| Crystal | Symmetry | Method | Result |
|---|---|---|---|
| Er4CaAl15 | No. 166 | ML-r2SCAN | rms Fermi velocity 5.76 ×10⁵ m/s |
| Yb3Sn2Zn9 | No. 71 | ML-r2SCAN | transverse sound speed 2.18 km/s |
| Sr2CaAu | No. 63 | ML-r2SCAN | lowest plasma frequency 2.58 eV |
| P63/mmc Ti3Al(20-21) on Fm-3m ThO2(110) | - | ML-r²SCAN+rVV10 | shortest distance across 1.98 Å |
| Ba2Pt2Sn | No. 71 | ML-r2SCAN | least unscreened plasma energy over polarisations 1.64 eV |
| SrMg (111) deposited on ZrMo2O8 (20-1) | - | ML-r²SCAN+rVV10 | interface dipole -2.51 eV |
| NaBiTe2 | No. 166 | ML-r²SCAN+rVV10 | electron mass (in the ab plane) 0.141 m_e |
| Sr2Mg2PuAs4 | No. 12 | ML-r²SCAN shifted to the HSE06 gap | efficiency of an ideal solar cell 0.5 μm thick by direct absorption 22.6 % |
| Zn3ZrO5 | No. 7 | ML-HSE06 | electronic polarisability 13.1 Å³ per formula unit |
| ScRu4AlGa2 | P4/mmm | ML-r2SCAN | spin polarisation of current 4 % |
| Sn2MgPd | No. 160 | ML-r2SCAN | Young's modulus 55 GPa |
| Nb3V2W4 | No. 164 | ML-r2SCAN | interband ε2 (1.5 eV) 26.1 |